Surrogate-model predictions

| compound | theory | remark | work of separation [J/m²] |
|---|---|---|---|
| Ru(10-10)/hexagonal GaN(10-10) stack | ML-r2SCAN+rVV10 | this method failed a lab check: work of separation | 2.76 |
| TbTe(100)/Pm(0001) stack | ML-r2SCAN+rVV10 | - | 1.54 |
| CuAl2(211)/MgPd(110) stack | ML-r2SCAN+rVV10 | - | 2.56 |
| BeS(110)/Sr2Ge(100) stack | ML-r2SCAN+rVV10 | - | 0.6 |
| WN(10-10)/YGe3(010) stack | ML-r2SCAN+rVV10 | - | 2.61 |
| CuAu(101) on HfO2(111) (baddeleyite structure) | ML-r2SCAN+rVV10 | this method failed a lab check: a work of adhesion's change between two substrates | 0.89 |
| Rh(100)/LaCuO3(10-14) stack | ML-r2SCAN+rVV10 | - | 2.95 |
| cubic C(111)/PbSe(110) stack | ML-r2SCAN+rVV10 | - | 1.57 |
| Ni3C(01-12)/NaInS2(10-14) stack | ML-r2SCAN+rVV10 | this method failed a lab check: work of separation | 1.68 |
| Ir3Si(001)/PbTe(100) stack | ML-r2SCAN+rVV10 | this method failed a lab check: work of separation | 2.17 |
| TlBiS2(01-12)/GaAs(100) stack | ML-r2SCAN+rVV10 | - | 0.84 |
| NbGa3(001)/ZnO(11-20) stack | ML-r2SCAN+rVV10 | this method failed a lab check: work of separation | 1.92 |